Estimates, from a fitted model

Columns: ML-estimated energy gap [eV]; ML-estimated Debye temperature [kelvin]; ML-estimated enthalpy of formation from the elements [eV/atom]; ML-estimated highest phonon frequency [cm⁻¹]
In<sub>1.85</sub>Fe<sub>0.15</sub>O<sub>3</sub>, 3.1 420 -1.86 658
Ag<sub>0.3</sub>K<sub>0.7</sub>BiS<sub>2</sub>, 1.1 200 -0.65 270
SrIr<sub>4</sub>In<sub>2</sub>Ge<sub>3.9</sub>Si<sub>0.1</sub>, 0.24 280 -0.51 337
Al<sub>3.84</sub>Pt<sub>0.16</sub>C<sub>3</sub>, 2.1 750 -0.31 870
KAlBr<sub>4</sub>, 5.7 130 -1.67 388
Li<sub>2</sub>Ba<sub>0.9</sub>Zn<sub>0.1</sub>SiSe<sub>4</sub>, 3.1 240 -1.39 481
Ca<sub>2.4</sub>Cu<sub>0.6</sub>Mo<sub>2</sub>O<sub>7</sub> (Cc), 0.8 500 -2.52 783
Co<sub>6</sub>Mo<sub>2</sub>O<sub>16</sub>Te<sub>3</sub>, 2.6 330 -1.43 864
La<sub>3</sub>C<sub>2</sub>Cl<sub>4</sub>, 1.7 230 -1.88 823
Ce<sub>2</sub>(CS<sub>3</sub>)<sub>3</sub>, 2.8 230 -0.86 1147
NiP4S8, 1.9 240 -0.34 598
Bi<sub>2</sub>IBr<sub>0.6</sub>Cl<sub>0.4</sub>O<sub>2</sub>, 1.9 160 -1.13 503
Pd<sub>2</sub>Pb<sub>3</sub>O<sub>8</sub>, 1.0 260 -0.83 616
Ca<sub>2</sub>CrO<sub>5</sub> (Pna2<sub>1</sub>), 2.1 420 -2.67 928
Ge<sub>0.5</sub>Si<sub>3.5</sub>P<sub>4</sub>Ru, 1.8 560 -0.44 519
BO<sub>2</sub>, 6.3 370 -1.97 1678